Machine-learning estimates for materials that may not exist (not simulated directly)

When Au$_3$Pt$_6$Ag$_4$In$_{15}$Y$_2$ (Cm, #8) is calculated with ML-r2SCAN meta-GGA, the reflectance (550 nm) is 62.8 %.